Surrogate-model predictions

Compound & Symmetry & System & Functional & Result \\
\hline
anatase TiO₂ & I4₁/amd, #141 & S-vacancy pair (S(O)–v(Ti)) & estimated HSE & binding energy (positive if bound) for neutral defects 4.77 eV \\
CuAu-I ordered In₀.₅Ga₀.₅As & P-4m2, #115 & Al-Sr pair (Al(In)–Sr(Ga)), chemically ordered alloy & ML-estimated HSE & binding energy (positive if bound) for Al(In)⁰ + Sr(Ga)⁰ → (Al(In)-Sr(Ga))⁰ 0.26 eV \\
monoclinic HfO2 & P21/c & Be on Hf's site next to a vacancy of Hf & ML-HSE & binding energy (positive if bound) for Be(Hf)²⁻ + v(Hf)⁰ → (Be(Hf)-v(Hf))²⁻ 1.1 eV \\
GaN & - & Cd-Te pair (Cd(Ga)–Te(N)) & ML-HSE & binding energy (positive if bound) for Cd(Ga)⁰ + Te(N)²⁺ → (Cd(Ga)-Te(N))²⁺ 1.27 eV \\